A fitted model's guesses for known or invented materials (not first-principles results):

LaHg2 (space group P6/mmm) | ML-r²SCAN | ħω_p 4.70 eV
Sr2Zn2Al (space group Fdd2) | ML-r²SCAN | ħω_p 2.82 eV
Sr2RhCu (space group Amm2) | ML-r²SCAN | ħω_p 2.16 eV
MoGa12Al6 (space group R-3) | ML-r²SCAN | ħω_p 4.47 eV
Co3Si5P (space group P-3m1) | ML-r²SCAN | ħω_p 4.98 eV
LaVOSe2 (space group C2/m) | ML-r²SCAN | ħω_p 0.48 eV
CuSb3 (space group P2_1/m) | ML-r2SCAN+rVV10 | ħω_p 5.68 eV
LaMoGe3 (space group P6_3/mmc) | ML-r²SCAN | ħω_p 2.62 eV
ScCoNiSn (space group F-43m) | ML-r²SCAN | ħω_p 3.21 eV
Y5RuIr2 (space group Pbam) | ML-r²SCAN | ħω_p 2.50 eV
ScFe3Si2 (space group P6_3/mmc) | ML-r²SCAN | ħω_p 3.96 eV
V3Cr2 (space group P-3m1) | ML-r2SCAN+rVV10, from the Fermi surface | directionally averaged Drude plasma energy 4.88 eV
CuNi7Rh16O32 (space group Cm) | ML-r2SCAN, from the Fermi surface | directionally averaged Drude plasma energy 0.65 eV
L10 TaIr | ML-r²SCAN | ħω_p 7.71 eV
Mg25Zn3In2Ga6Sn4 (space group I4/mcm) | ML-r²SCAN | ħω_p 3.43 eV
Ca3Mg2Au4 (space group C2/m) | ML-r²SCAN | ħω_p 4.55 eV
Ba3Pt2Al7 (space group R-3m) | ML-r²SCAN | ħω_p 3.78 eV
Ti3Ga2Rh (space group Cmmm) | ML-r²SCAN | ħω_p 3.41 eV
MnInCu2Ru28 (space group Cmmm) | ML-r²SCAN | ħω_p 4.07 eV
Fe4GaC2 (space group Cmcm) | ML-r²SCAN | ħω_p 2.54 eV
Cu3Cr8SnS16 (space group R3m) | ML-r2SCAN+rVV10 | ħω_p 1.04 eV
Ca2Al12V4Ge10C3 (space group C2/m) | ML-r²SCAN | ħω_p 1.75 eV
Y16Sn3Se4S9 (space group P4/nmm) | ML-r²SCAN | ħω_p 3.44 eV
Ta6C3N (space group R3) | ML-r²SCAN | ħω_p 3.29 eV
Zr2TiAl (space group C2/m) | ML-r²SCAN | ħω_p 2.13 eV
Hf2Te3 (space group P-4m2) | ML-r²SCAN | ħω_p 2.41 eV
Sc5CuLi4 (space group P4/mmm) | ML-r²SCAN | ħω_p 3.25 eV
LiY12Co6 (space group Im-3) | ML-r²SCAN | ħω_p 1.42 eV
Ca2LaZn3 (space group P4/mmm) | ML-r²SCAN | ħω_p 4.19 eV
Ca3Ru2La4 (space group C2/m) | ML-r²SCAN | ħω_p 1.96 eV
Na3Cr4Rh6F16 (space group P3) | ML-r2SCAN+U+rVV10 | ħω_p 1.90 eV
Hf2MgPtAu2Al3 (space group Amm2) | ML-r²SCAN | ħω_p 3.28 eV